Rough figures, taken from calculations and perturbed at random

At the approximate HSE06 level, a boron atom occupying a silicon site next to a Ti_Hf substitution in hafnon, HfSiO4 shows a charge-neutral pair binding energy of -0.02 eV.
According to approximate HSE06, Mg on Al's site next to N on O's site in rhombohedral LaAlO3 has a (-1/-2) level measured from the valence band maximum of 2.56 eV.
At the approximate HSE06 level, the N_O-V_O complex in argutite (GeO2) shows a E_B (neutral) of 1.19 eV.
At the approximate HSE06 level, Cl on O's site next to Hf on Al's site in alpha-Al2O3 (remark: Cl_O–Hf_Al(0) has rearranged away from the named sites; the host may rearrange around Cl_O–Hf_Al(0)) shows a transition level above valence band (+1/0) of 6.27 eV.